Within ML-r2SCAN+rVV10, Sn(100) on CaCO3(10−14) (calcite structure) (remark: this method failed a lab check) is found to have a work of separation of 0.37 J/m².